crystal; space group; system; functional; remark; result
LuAlZnO4; P3112; (2-1-14) surface; ML-r2SCAN+rVV10; -; VBM depth below vacuum 6.01 eV
monoclinic mercury beryllium oxide (HgBeO₂); P2₁, no. 4; -; ML-G0W0 with spin-orbit coupling; -; estimated energy band gap 3.28 eV
In₀.₅Al₀.₅P/Al₀.₅Ga₀.₅As₀.₆₈₇₅P₀.₃₁₂₅ heterojunction grown on GaAs(001); -; -; ML-HSE06 + SOC; this method failed a lab check; conduction band lineup (Al₀.₅Ga₀.₅As₀.₆₈₇₅P₀.₃₁₂₅ measured from In₀.₅Al₀.₅P) 0.09 eV
triclinic PdCd₂(TiO₄)₂; P1̄, no. 2; -; ML-r2SCAN+U; -; bulk elastic modulus 142 GPa
rhombohedral Ca(H₂PO₂)₂; R3̄, no. 148; -; ML-HSE; -; high-frequency dielectric constant 2.35
PtZr7O16; P1; Al on Zr's site, in the growth that favours it most; ML-r2SCAN with HSE06 band edges; further charges may be stable; formation energy with the Fermi level at midgap 1.19 eV
hexagonal gallium vanadium niobium sulfide (Ga₂VNbS₄); P6̄m2, no. 187; -; ML-r²SCAN; -; formation energy per atom -0.89 eV atom⁻¹
SrLaO2; P63/mmc; -; ML-r²SCAN; -; formation energy per atom -2.97 eV atom⁻¹
Na2CO3; C2/c; -; ML-r²SCAN; -; average electron effective mass 0.62 m_e
amorphous Si40Ta27Ca23Y10 oxide; -; -; ML-r2SCAN with HSE06's shift; "a learned potential made the glass; this method failed a lab check"; estimated Tauc band gap 5.32 eV
cubic manganese chromium iron arsenide (Mn₂Cr₁₁Fe₂As₂₃); Im3̄m, no. 229; (411) slab; ML-r2SCAN+rVV10; -; surface energy γ 1.22 J/m²
tetragonal V-Al compound V₂Al₅; P4/mbm, no. 127; Al and V on each other's sites, charge: 0; ML-r²SCAN; -; formation energy of a close antisite pair 1.47 eV
melt-quenched amorphous Si₀.₄₁Al₀.₂₇Zr₀.₂₁B₀.₁₁O₁.₂₂₈N₀.₃₈₈; -; -; ML-r²SCAN; a learned potential made the glass; DC dielectric constant 9.2
trigonal GdSnSbO₆; P312, no. 149; -; ML-r²SCAN; -; modulus of elasticity in shear 70 GPa
monoclinic niobium tungsten carbide (Nb₅WC₅); C2/m, no. 12; -; ML-r²SCAN; -; modulus of elasticity in shear 176 GPa
tetragonal ordered Cd₀.₅Zn₀.₅ZrAs₂; I4̄, no. 82; -; ML-r²SCAN; -; average electron effective mass 0.62 m_e